Please note that all values here are machine-learned estimates of the indicated method's results, not actual calculations or measurements. Some random noise has been added.

What does surrogate HSE06 give for the defect binding energy (pair and separate parts all uncharged, positive means bound) of interstitial Hf and C substituting for Ge on neighbouring sites in Ge? 0.8 eV.
For reference, the surrogate HSE06 pair binding energy (energy of the isolated neutral defects minus that of the neutral pair) for Ta on the Si sublattice and La occupying one Ge site in adjacent positions in the SiGe (F-43m) lattice is 3.4 eV.
The surrogate HSE06 total binding energy for a dopant-vacancy complex of composition BiGeV in silicon (remark: all defects neutral) is 3.1 eV.
Q: What is the surrogate HSE06 binding energy (separated minus paired, all defects neutral) for the nearest-neighbour configuration of an interstitial Ni atom and Br substituting for Si in Si (Fd-3m)? A: 1.1 eV.
The pair binding energy obtained with surrogate HSE06 for a complex of the Cr-on-Si substitution and Ru occupying one Ge site at nearest-neighbour separation in SiGe, ordered as zinc blende (the real alloy is random) (remark: all defects neutral) is 1.75 eV.
Surrogate HSE06 predicts the pair stabilization energy (energy saved by combining two neutral defects into a neutral complex) for SiGe with a single F atom replacing Ge sitting right next to W substituting for Si to be 2.8 eV.
The surrogate HSE06 interstitial trapping energy (energy before capture minus energy after, neutral charge states throughout) for a vacant site bordered by four Sb in substitutional positions in silicon with interstitial Pt attached is 1.4 eV.
The surrogate HSE06 number for the capture energy (drop in energy on adding one neutral interstitial to the neutral cluster) of the BeV complex in Si after capturing one N atom in an interstitial position is about 4.7 eV.
At the surrogate HSE06 level, the defect binding energy (pair and separate parts all uncharged, positive means bound) for a complex of substitutional Ca on the Si site and Sn substituting for Si at nearest-neighbour separation in SiGe, ordered as zinc blende (the real alloy is random) is 0.1 eV.
As for the Re_Si substitutional defect adjacent to substitutional W on the Si site in SiGe, ordered as zinc blende (the real alloy is random), the binding energy (energy released when two neutral defects form a neutral pair) with surrogate HSE06 comes out at 0.94 eV.
Using surrogate HSE06, we find that the neutral complex binding energy for the Li_i defect and Nb substituting for Ge side by side in Ge (Fd-3m) is 0.8 eV.
The surrogate HSE06 binding energy (neutral pair relative to its separate neutral parts, positive if bound) for interstitial Cr immediately neighbouring one Ni atom in place of a host Si atom in silicon is about 2.1 eV.
Within the surrogate HSE06 approximation, the pair stabilization energy (energy saved by combining two neutral defects into a neutral complex) for As occupying one Ge site and a substitutional Li atom side by side in Ge (Fd-3m) takes the value about 1.7 eV.
For SiGe, ordered as zinc blende (the real alloy is random) containing a single La atom replacing Si and Se occupying one Ge site as nearest neighbours, the binding energy (drop in energy from two distant neutral defects to one neutral pair) expected from surrogate HSE06 is 2.55 eV.
Q: What is the surrogate HSE06 interstitial trapping energy (energy before capture minus energy after, neutral charge states throughout) for an extra Au atom between lattice sites added to the dopant-decorated vacancy SV in germanium? A: 4.1 eV.
The surrogate HSE06 functional places the neutral binding energy (referenced to the two isolated neutral defects, positive if pairing is favoured) for the first-neighbour pair formed by an interstitial C atom and the Ba-on-Ge substitution in SiGe (F-43m) at 1.88 eV.
The overall cluster binding energy (all species neutral, positive when more stable than the fully separated parts) for a dopant-vacancy complex of composition N2Sn2V in silicon, according to surrogate HSE06, is 6.1 eV.
